Surrogate-model predictions

1. cubic ScPt(110)/orthorhombic InOF(011) junction: ML-r²SCAN+rVV10 (remark: this method failed a lab check: work of separation) work of separation 2.1 J/m²
2. P-62m Pd2Si(11-21) on F-43m ScNiBi(110): ML-r²SCAN+rVV10 (remark: this method failed a lab check: work of separation) work of separation 2.2 J/m²